Formula & Space group & Functional & Result \\
\hline
SbSc6Sn2 & P-62m, No. 189 & ML-r2SCAN & lowest plasmon 14.5 eV \\
Cu4La3Zn4 & P321, No. 150 & ML-r2SCAN & reflectance (550 nm) 60.5 % \\